Values estimated by a neural network (not simulated directly)

We ran ML-r2SCAN on TiCoIrGa (space group I-4m2) and found that its predicted electronic band gap is 0.0 eV.
When Rb3TmAsS6 (space group #2) is calculated with ML-r2SCAN+rVV10 (remark: 4f levels left out), the predicted electronic band gap is 1.7 eV.
We ran ML-r2SCAN+U on Rb4Cu2HgO4 (space group #14) and found that its predicted electronic band gap is 2.0 eV.
We ran ML-r2SCAN+rVV10 on ZnGeAsP (space group #24) and found that its predicted electronic band gap is 1.2 eV.